Surrogate-model predictions

ML-HSE06 gives a complex of S in place of one O atom and a Be_i interstitial in α-quartz SiO2 [P3221] (remark: shallow levels aren't counted) an energy of the +2/0 transition above the valence band top of 4.79 eV.
estimated HSE06 gives Al on B's site next to Zn on B's site in BN [F-43m] (remark: shallow levels aren't counted) a position of the 0/-1 level above the VBM of 1.19 eV.
ML-HSE06 predicts that a Cl atom occupying a N site paired with K replacing a Ga atom in wurtzite GaN (remark: shallow levels aren't counted) has a ε(+1/0) referenced to the valence band edge of 0.66 eV.
ML-estimated HSE06 predicts that the nearest-neighbour pair of the Ca-on-Ga substitution and Mg occupying one Ga site in β-Ga2O3 (remark: shallow levels aren't counted) has a position of the -1/-2 level above the VBM of 1.47 eV.